Machine-learning estimates, not calculations

ML-predicted r2SCAN+rVV10 predicts that Ni$_{3}$P (100)/SrGa$_{4}$ (103) has a work of separation of 2.4 J m-2. ML-predicted r2SCAN+rVV10 predicts that TmAu (110)/TbMg (110) has a work of separation of 2 J m-2. ML-predicted r2SCAN+rVV10 predicts that P4/mmm CoPt(001) on R-3m Sr3P2O8(01-15) (remark: this method failed a lab check: work of separation) has a work of separation of 1.1 J m-2. ML-predicted r2SCAN+rVV10 gives HoTl (110)/Cu$_{3}$VS$_{4}$ (100) (remark: this method failed a lab check: work of separation) a work of separation of 1.8 J m-2. ML-predicted r2SCAN+rVV10 predicts that Nb$_{3}$Se$_{4}$ (11-20)/WSe$_{2}$ (0001) (remark: this method failed a lab check: work of separation) has a work of separation of 0.2 J m-2. ML-predicted r2SCAN+rVV10 gives hexagonal YSi$_{2}$ (10-11)/PaAs (100) a work of separation of 1.4 J m-2. ML-predicted r2SCAN+rVV10 gives P63/mmc Zr2InN(0001) on Pbca ZnAs(010) (remark: this method failed a lab check: work of separation) a work of separation of 2.9 J m-2. ML-predicted r2SCAN+rVV10 predicts that Ta$_{2}$GaC (0001)/GaP (110) (remark: this method failed a lab check: work of separation) has a work of separation of 3.3 J m-2. ML-predicted r2SCAN+rVV10 gives α-W (110)/Mo (111) a work of separation of 4.9 J m-2. ML-predicted r2SCAN+rVV10 predicts that Rh (100)/TiN (100) has a work of separation of 3 J m-2. ML-predicted r2SCAN+rVV10 predicts that R-3m SrCN2(01-12) on Pmc21 AlInN2(100) [wurtzite (11-20)] has a work of separation of 1.1 J m-2. ML-predicted r2SCAN+rVV10 predicts that LaCu$_{2}$ (10-11)/ScPd$_{3}$ (110) has a work of separation of 3.4 J m-2. ML-predicted r2SCAN+rVV10 predicts that OsP$_{2}$ (001)/LaInO$_{3}$ (110) has a work of separation of 2 J m-2. ML-predicted r2SCAN+rVV10 predicts that CuSe$_{2}$ (101)/CaPtO$_{3}$ (011) (remark: this method failed a lab check: work of separation) has a work of separation of 1.2 J m-2. ML-predicted r2SCAN+rVV10 predicts that ZrSi$_{2}$ (010)/Tm (10-10) has a work of separation of 3.6 J m-2. ML-predicted r2SCAN+rVV10 predicts that Co$_{2}$Si (001)/Ca$_{2}$Si (100) (remark: this method failed a lab check: work of separation) has a work of separation of 1.6 J m-2. ML-predicted r2SCAN+rVV10 gives P63/mmc ZrNi3(0001) on R-3m Bi2Se3(0001) (remark: this method failed a lab check: work of separation) a work of separation of 1.9 J m-2. ML-predicted r2SCAN+rVV10 predicts that P6/mmm TiB2(10-11) on F-43m ZnTe(111)B (remark: this method failed a lab check: work of separation) has a work of separation of 1 J m-2. ML-predicted r2SCAN+rVV10 gives In (110)/NaCl (100) (remark: this method failed a lab check: work of separation) a work of separation of 0.2 J m-2. ML-predicted r2SCAN+rVV10 predicts that I4/mmm NbPd3(101) on P212121 GeF2(011) (remark: this method failed a lab check: work of separation) has a work of separation of 2.7 J m-2. ML-predicted r2SCAN+rVV10 predicts that FeSn (0001)/LaPt$_{2}$ (111) has a work of separation of 3.1 J m-2. ML-predicted r2SCAN+rVV10 predicts that Pt$_{3}$Te$_{4}$ (0001)/Nb$_{3}$Au (100) has a work of separation of 2.2 J m-2. ML-predicted r2SCAN+rVV10 gives Pm-3n V3Ge(100) on Pm-3n Mo3Ga(100) a work of separation of 5 J m-2. ML-predicted r2SCAN+rVV10 gives hexagonal C (0001)/CsICl$_{2}$ (10-11) (remark: this method failed a lab check: work of separation) a work of separation of 0.2 J m-2. ML-predicted r2SCAN+rVV10 predicts that PrOCl (001)/PdSe$_{2}$ (001) has a work of separation of 0.4 J m-2. ML-predicted r2SCAN+rVV10 predicts that Co$_{2}$FeAl (100)/Cu$_{3}$Al (001) has a work of separation of 3.5 J m-2. ML-predicted r2SCAN+rVV10 gives PdSb$_{2}$ (100)/Mg$_{2}$Si (110) (remark: this method failed a lab check: work of separation) a work of separation of 1.2 J m-2. ML-predicted r2SCAN+rVV10 gives TbMg (111)/Rh (100) a work of separation of 4.3 J m-2. ML-predicted r2SCAN+rVV10 gives Pbam Y4C5(010) on Pnma CaH2(100) (remark: this method failed a lab check: work of separation) a work of separation of 1.9 J m-2. ML-predicted r2SCAN+rVV10 gives SrHg (100)/AlWO$_{4}$ (20-1) (remark: this method failed a lab check: work of separation) a work of separation of 2.3 J m-2. ML-predicted r2SCAN+rVV10 gives Co$_{2}$FeAl (100)/MoSi$_{2}$ (001) a work of separation of 4.5 J m-2. ML-predicted r2SCAN+rVV10 gives P63/mmc Pt2Si3(0001) on Fm-3m YB12(111) a work of separation of 3.1 J m-2.